Within ML-r2SCAN, TiGa$_2$MgO$_6$ [P$\bar{1}$] is found to have a static k value of 15.6.